Neural-network predictions (not calculations).

- SrGa$_{2}$O$_{4}$ (P2$_{1}$/c), nitrogen substitutional on oxygen (NO), optimal growth conditions for forming the defect: ML-r2SCAN with HSE06 band edges (remark: further charges may be stable) formation energy with Fermi level in mid gap 2.22 eV